Predictions of a model fitted to DFT for real and hypothetical materials (not first-principles results):

We ran ML-r2SCAN shifted to the HSE06 gap on Sr₃Be₃Al₃Zn₃P₆N₁₉ (P2₁/c) and found that its predicted optical absorption onset relative to E_g is 0.596 eV.

We ran ML-r2SCAN+rVV10 on non-crystalline (Ti₀.₆₈Hf₀.₂₉Zr₀.₀₃)O₂ (remark: a learned potential made the glass) and found that its mean nearest-neighbour bond distance is 2.002 angstrom.

When TiTeF₈ (I4̄2m) is calculated with ML-r2SCAN+rVV10, the atomisation energy per atom including spin-orbit effects is 4.27 eV/atom.

We ran ML-r2SCAN with HSE06 band edges on interstitial Te in ZnTe (P63mc) (in the growth that favours it most) (remark: further charges may be stable) and found that its formation energy E_f of the defect with charge +2 for a Fermi level at the top of the valence band is 2.28 eV.

When Cs₂AgMg(SZrAs)₅ (Pmn2₁) is calculated with ML-r2SCAN shifted to the HSE06 gap, the Abbe number (ν_d) is 7.7.

When AgBiS2 (I41/amd) is calculated with ML-r2SCAN with spin–orbit coupling, the VB spin splitting is 0.00 meV.

When ScC₃N₅ (P6̄) is calculated with ML-r2SCAN meta-GGA, the energy separation between the two highest valence bands is 0.047 eV.

When Y₃Pt₂In₃ (P6̄2m) is calculated with ML-r2SCAN meta-GGA, the predicted E_g (with SOC) is 0.00 eV.